# A fitted model's guesses for known or invented materials

Calculations on amorphous Al2O3 covered by Ta3Ti with ML-DFT (r2SCAN) (remark: a learned potential made the glass) yield a work per unit area to separate the interface without relaxation of 3.46 J m-2.
Calculations on the Li_Ca defect in Zn2Cu2Ca3As4 (No. 164) (growth conditions giving the lowest defect formation energy) with ML-r2SCAN with HSE06 band edges (remark: further charges may be stable) yield a midgap formation energy of -0.42 eV.